Surrogate-model predictions

crystal, symmetry, case, functional, remark, result
wurtzite AlN, P63mc, O on N's site next to interstitial Mn, surrogate HSE06, shallow levels aren't counted, triple donor level (3+/2+) above Ev 1.31 eV
β-gallium(III) oxide, -, fluorine–gallium complex (F(i)–Ga(i)), surrogate HSE06, -, pair binding energy (positive if bound) for neutral defects 3.68 eV
monoclinic hafnia, -, barium–selenium complex (BaHf–SeO), estimated HSE06, -, pair binding energy (positive if bound) for Ba(Hf)^0 + Se(O)^2+ -> (Ba(Hf)–Se(O))^2+ 3.12 eV
zinc-blende Si0.5Ge0.5, -, "magnesium–oxygen complex (Mg(Ge)–O(i)), ordered alloy structure", ML-HSE06, -, pair binding energy (positive if bound) for Mg(Ge)^0 + O(i)^0 -> (Mg(Ge)–O(i))^0 1.39 eV
h-BN, P63/mmc, Al on B's site next to S on N's site, surrogate HSE06, -, pair binding energy (positive if bound) for Fermi energy at the valence band edge 0.18 eV
ordered crystalline IGZO, No. 10, "calcium interstitial migration, +2 charge state", ML-estimated HSE06, -, migration barrier 1.13 eV
ordered Hf0.5Zr0.5O2, No. 7, "lutetium–lithium complex (Lu(Zr)–Li(i)), ordered alloy structure", ML-estimated HSE06, -, pair binding energy (positive if bound) for Lu(Zr)^- + Li(i)^- -> (Lu(Zr)–Li(i))^2- 0.07 eV
zinc-blende gallium(III) phosphide, No. 216, "silicon interstitial migration, +2 charge state", ML-predicted r²SCAN, -, migration barrier 1.18 eV
wurtzite beryllia, -, lithium–titanium complex (LiBe–TiBe), ML-estimated HSE06, -, pair binding energy (positive if bound) for neutral defects 5.41 eV
zinc-blende ZnS, No. 216, "molybdenum interstitial migration, +4 charge state", ML-estimated r²SCAN, -, migration barrier 1.54 eV
cubic zinc(II) selenide, -, aluminum–carbon complex (AlZn–CSe), surrogate HSE06, -, pair binding energy (positive if bound) for neutral defects 2.69 eV
alpha-aluminum oxide, No. 167, boron–barium complex (BAl–BaAl), ML-predicted HSE06, shallow levels aren't counted, acceptor level (0/-) above Ev 1.97 eV
diamond cubic silicon, No. 227, gallium–selenium complex (GaSi–SeSi), estimated HSE06, -, pair binding energy (positive if bound) for Fermi energy at mid-gap 1.38 eV
anatase titania, No. 141, "arsenic interstitial migration, +3 charge state", ML-HSE06, -, migration barrier 1.43 eV
2H-WSe2, P63/mmc, Ge on W's site next to interstitial O, ML-HSE06, -, pair binding energy (positive if bound) for neutral defects 0.25 eV
germanium-I, -, aluminum–germanium complex (Al(Ge)–Ge(i)), estimated HSE06, -, pair binding energy (positive if bound) for Fermi energy at mid-gap 1.28 eV